monoclinic As2Se3(010)/orthorhombic RbO(001); ML-r²SCAN+rVV10 with HSE06 band edges; valence band offset ΔEv (positive if lower in RbO) -0.65 eV
monoclinic S6SnTe2 (C2/m); ML-r²SCAN and r²SCAN+rVV10; static dielectric constant 56.1
ScB12 on Si(111); ML-DFT (r2SCAN); interface energy 1.32 J m-2
InGaAs (In content 81.25%)/In0.9375Ga0.0625As0.3125P0.6875 interface, pseudomorphic on In0.0625Al0.9375As(001); ML-HSE06 with spin–orbit coupling (remark: this method failed a lab check); conduction band offset ΔEc (positive if lower in In0.8125Ga0.1875As) 0.27 eV
hexagonal NSiZr2 (P6_3/mmc), (0001) facet; ML-DFT (r2SCAN); electron work function 4.58 eV
trigonal Ba2Ge3Mn3S12Sr (P3_121); ML-r²SCAN and r²SCAN+rVV10; high-frequency relative permittivity 5.34
ZnSeO4 (C2221); ML-r²SCAN+U (remark: without LO-TO splitting); highest optical phonon frequency at Γ 954 cm^-1
Ni(001)/Na2O(110) interface; ML-r²SCAN+rVV10 with HSE06 band edges; Schottky barrier Φn 0.70 eV
Fr2BiPuSe4 (P2/m); ML-r²SCAN+rVV10; average electron effective mass 7.4 m_0
film of Mg2Er on ZnO(000-1); ML-r²SCAN with HSE06 band edges (remark: this method failed a lab check; 4f levels left out); Schottky barrier Φn -0.17 eV
hexagonal FeMn3S6 (P6_322), (Fe_Mn + Mn_Fe) defect complex, charge: 0; ML-DFT (r2SCAN); antisite pair formation energy (nearby sites) 0.25 eV
Si0.7Zr0.3O2 on GaN; ML-r²SCAN with hybrid band edges (remark: a learned potential made the glass; this method failed a lab check); electron injection barrier 3.18 eV